Formula & Method & Remark & E$_{form}$ [eV/atom] \\
\hline
amorphous SiB$_{0.377}$C$_{0.34}$N$_{0.17}$ (2.537 g/cm3) & ML-r²SCAN+rVV10 & a learned potential made the glass & 0.10 \\